# Machine-learning estimates for real and hypothetical materials (not first-principles results)

With ML-DFT-r2SCAN, we obtain for tetragonal SrMn2P2 (I4/mmm) (at 300 K) a phonon thermal conductivity of the isotopically pure crystal of 5 W/(m K). Calculations on monoclinic LaMnOTe2 (C2/m) with ML-DFT-HSE06 yield an estimated energy gap of 0.0 eV. Calculations on the (010) surface of PtAl2Si3As2 (P-1) with ML-r2SCAN+rVV10 yield a surface energy of 1.1 J/m^2. With ML-RPBE, we obtain for the (100) face of tetragonal LaTaO4 (I41md) an E_ad of H using RPBE of 1.0 eV. Calculations on amorphous Mg39Ni12Te37Se12 with ML-DFT-r2SCAN (remark: a learned potential made the glass) yield a static dielectric constant of 14. Calculations on the (110) face of tetragonal ScHf2InN (P4/mmm) with ML-DFT-r2SCAN yield a vacuum work function of 3.3 eV. Calculations on orthorhombic Ca2CoAs2 (Cmc21) with ML-r2SCAN and PBEsol+U yield a static relative permittivity of 19. With ML-DFT-r2SCAN, we obtain for cubic Ca6TiO8 (Fm-3m) a bulk modulus of 114 GPa. Calculations on a-Si0.34C0.3N0.23Mg0.13 (2.934 g/cc) with ML-r2SCAN+rVV10 (remark: a learned potential made the glass) yield a modulus of elasticity in tension of 264 GPa. Calculations on the (10-2) face of triclinic ordered Zr0.25Ti0.75O2 (P-1) (from the bulk band edges) with ML-DFT-HSE06 yield a valence band maximum below the vacuum level of 8.0 eV. With ML-DFT-r2SCAN, we obtain for the (110) face of tetragonal Be15In2Sn15P32 (P-4) a surface energy of 1.0 J/m^2. Calculations on the (10-1) face of monoclinic HfTi4N6 (C2/m) with ML-RPBE yield a CO adsorption energy (RPBE) of -0.6 eV. With ML-DFT-r2SCAN, we obtain for tetragonal SrYLa (P4/nmm) an E_f of 0.1 eV per atom. With ML-DFT-r2SCAN, we obtain for tetragonal Mg2Pd5Pt5 (I4/mmm) a room-temperature resistivity of 17 uOhm cm. With ML-DD-r2SCANH with spin-orbit coupling, we obtain for trigonal Sr4V2O9 (P-3c1) an estimated energy gap of 4.4 eV. With ML-r2SCAN+rVV10 with HSE06 band edges, we obtain for K2HgO2(001) on top of perovskite CaSnO3(010) a hole barrier from K2HgO2 into CaSnO3 of -0.7 eV. With ML-DFT-r2SCAN, we obtain for a-Al0.62Si0.29Y0.09O1.65 (remark: a learned potential made the glass) a formation energy per atom of -3.1 eV per atom. Calculations on the (010) face of orthorhombic Ga2AlP3 (Pmn21) with an ML model of the study of adsorption in HSE06+D4 (starting from r2SCAN+rVV10's structures) yield an energy change on oxygen adsorption using the HSE06 hybrid functional with Grimme's D4 dispersion of 1.1 eV. With ML-DFT-PBEsol, we obtain for Mg2SnPtWSe7 (I4/mmm) a room-temperature resistivity of 85 uOhm cm. Calculations on monoclinic Au2MnF11 (P2) with ML-r2SCAN+U yield an estimated energy gap of 1.0 eV. Calculations on a KBr(100)/hexagonal NbN(10-10) junction with ML-r2SCAN+rVV10 (remark: this method failed a lab check) yield a work of separation of 0.3 J/m^2. With ML-DFT-r2SCAN, we obtain for the interchange of one Au atom and one Ga atom in tetragonal BaAu3Ga (P4/nmm) (charge: 0) a defect formation energy E_form of a closely spaced antisite pair of 0.3 eV. Calculations on gamma-ZrP (Zr(H2PO4)(PO4)·2H2O) with ML-r2SCAN and r2SCAN+rVV10 yield a static relative permittivity of 6.5. Calculations on hydrogen in an interstitial position (H_i) in monoclinic Mn2CaMoO6 (P21/c) with ML-r2SCAN with HSE06 band edges (remark: further charges may be stable) yield a charge-state transition level (0/1+) referenced to the VBM of 2.0 eV. With ML-DFT-r2SCAN, we obtain for the (110) face of orthorhombic PbSm2ZrS7 (Ama2) (remark: 4f levels left out) a valence band maximum below the vacuum level of 6.0 eV. Calculations on Si(110) contacted by NbCr2, with Te segregated at the interface with ML-DFT-r2SCAN yield a γ_int of 0.6 J/m^2. With ML-DFT-r2SCAN, we obtain for Fe0.64B0.29Zr0.07 metallic glass (remark: a learned potential made the glass; the modulus is about 15% above a fully relaxed glass's) a modulus of elasticity in tension of 185 GPa. Calculations on AlN(0001) contacted by FeB4 with ML-DFT-r2SCAN yield a γ_int of 2.3 J/m^2. Calculations on amorphous silicon barium aluminum oxynitride (Si0.62Ba0.32Al0.06O0.66N0.66) with ML-r2SCAN with HSE06's shift (remark: a learned potential made the glass; this method failed a lab check) yield an estimated Tauc bandgap E_g of 4.2 eV. Calculations on CsSiBO4 (Pna21) with ML-DFT-r2SCAN yield an effective mass of holes of 4 m_0. With ML-DFT-r2SCAN, we obtain for ZrSi on GaN(10-10) a γ_int of 1.0 J/m^2. Calculations on monoclinic Cu4ReF8 (C2/m) with ML-r2SCAN+U yield a ħω_p of 1.0 eV.